Compound, Symmetry, System, Method, Remark, Result
C₈H₉N₃O₃, #4, -, ML-HSE06, without LO-TO splitting, maximum zone-center phonon frequency (no LO-TO splitting) 3329 cm^-1
(001)-oriented As₃B₅S₆Sc₁₄ surface, #2, -, ML-r2SCAN, -, workfunction 3.9 eV
amorphous CoCuBP (atomic ratio Co:Cu:B:P = 38:19:15:28), -, -, ML-r2SCAN, a learned potential made the glass; the modulus is about 15% above a fully relaxed glass's, Young's modulus E 142 GPa
Se₈Si₃, #69, -, ML-r2SCAN, -, K_0 12 GPa
Al₄Ca₃Pt₄, #71, -, ML-r2SCAN, -, unscreened plasma frequency 4.1 eV
(11-1)-oriented C₅H₅N₅O₅ surface, #15, -, ML-r2SCAN, -, valence band maximum below the vacuum level 7.2 eV
Ag₅B₄Rh₈, #10, "neutral missing B atom (v_B), B-rich", ML-r2SCAN, -, formation energy E_f 1.8 eV
Al₈Sc₃Ta, #160, -, ML-r2SCAN, -, K_0 110 GPa
BeReTi₂, #123, "neutral missing Re atom (v_Re), Re-rich", ML-r2SCAN, -, formation energy E_f 2.6 eV
BiCdFO₂, #62, "native F interstitial (Fᵢ), growth conditions giving the lowest defect formation energy", ML-r²SCAN+rVV10 with HSE06 band edges, further charges may be stable, formation energy for E_F in the middle of the band gap 0.5 eV
film of NbB on CdS(0001), -, -, ML-r²SCAN with HSE06 band edges, this method failed a lab check, n-SBH -0.1 eV
"In₀.₁₂₅Al₀.₈₇₅Sb/In₀.₆₂₅Ga₀.₃₇₅As₀.₆₈₇₅Sb₀.₃₁₂₅ heterostructure, strained to InP (001)", -, -, ML-HSE06 with spin–orbit coupling, this method failed a lab check, barrier height for holes going from In₀.₁₂₅Al₀.₈₇₅Sb to In₀.₆₂₅Ga₀.₃₇₅As₀.₆₈₇₅Sb₀.₃₁₂₅ 0.1 eV
magnesium gallate, #62, evaluated at temperature T = 300 K, ML-r2SCAN, -, isotope-pure lattice thermal conductivity (LTC) 4 W/m-K
film of ScB₁₂ on CdSe(0001), -, -, ML-r2SCAN, -, interfacial energy σ 1.3 J/m2
film of Ti₃Ga on N-terminated diamond(110), -, -, ML-r2SCAN, -, interfacial energy σ 3.6 J/m2
(001)-oriented BF₄Sc surface, #121, -, ML-r2SCAN, -, surface energy σ 0.1 J/m2